Properties predicted by machine learning for known or invented materials:

We ran ML-r2SCAN+rVV10 on Sb(0001)/Si-ended RuSi(111) (remark: this method failed a lab check) and found that its work of separation (WoS) is 1.15 J m⁻².
We ran ML-DFT (r2SCAN) on Sr6CaZrB6O18 (R-3) and found that its estimated electronic band gap is 4.88 eV.
We ran ML-DFT (r2SCAN) on the interface between VZr and a-Al2O3, with 7 O/nm² at the interface (remark: a learned potential made the glass) and found that its work per unit area to separate the interface without relaxation is 2.41 J m⁻².
When intermetallic MgPtIn (Cmmm) is calculated with ML-DFT (r2SCAN), the G is 38.3 GPa.
We ran ML-DFT (r2SCAN) on the (150) surface of La3Ge3Si2 (Cmcm) and found that its electron work function is 3.38 eV.
We ran ML-r2SCAN+rVV10 with HSE06 band edges on hexagonal BeO(11-20)/orthorhombic Ag5SbS4(110) and found that its hole barrier from BeO into Ag5SbS4 is -2.64 eV.
We ran ML-DFT (r2SCAN) on the W–Ge antisite pair in W8Ge (tungsten germanide) (R-3) (charge: 0) and found that its antisite pair formation energy (nearby sites) is 0.60 eV.
When the TiScLuYSe6(0001) surface (P312) is calculated with ML-RPBE, the N adsorption energy (RPBE) is 0.40 eV.
When Gd4Si12PdPt3 (P-31m) is calculated with ML-r2SCAN+rVV10, the G is 67 GPa.
We ran ML-r2SCAN+rVV10 with HSE06 band edges on SiO2(001) (I-42d)/rhombohedral CaSnF6(01-12) and found that its hole barrier from SiO2 into CaSnF6 is 1.49 eV.
We ran ML-r2SCAN+rVV10 on a-As0.21Sb0.35Se0.44 (remark: a learned potential made the glass) and found that its material density is 5.21 g/cm^3.
When Cu2BeY6Sb3Se15 (R3m) is calculated with ML-r2SCAN+rVV10 (remark: without LO-TO splitting), the ω_max(Γ) is 381 cm-1.
When cubic BaF2(110)/cubic AlP(110) is calculated with ML-r2SCAN+rVV10 with HSE06 band edges, the hole barrier from BaF2 into AlP is -5.11 eV.
We ran ML-DFT (r2SCAN) on Zn17W18MoN36 (zinc tungsten molybdenum nitride) (P-3m1) and found that its estimated electronic band gap is 0.00 eV.
We ran an ML model of the study of adsorption in HSE06+D4 (starting from r2SCAN's structures) on the (001) surface plane of SmVO4 (samarium vanadium oxide) (I4_1/a) and found that its HSE06+D4 adsorption energy of hydrogen is -0.17 eV.
We ran ML-DFT (PBEsol) on NaZnO2 (sodium zinc oxide) (C2/m) and found that its estimated electronic band gap is 0.76 eV.